Crystal & Symmetry & Functional & R(450 nm) [%] \\
\hline
V5Be3Hf2Si2 & #194 & ML-r2SCAN & 51.4 \\
Pd2PtGe & Fmmm & ML-r2SCAN & 58.7 \\
ZrTa2Fe2 & Cmcm & ML-r2SCAN & 54.3 \\
La2ZnB12Ru20N4 & #8 & ML-r2SCAN & 50.3 \\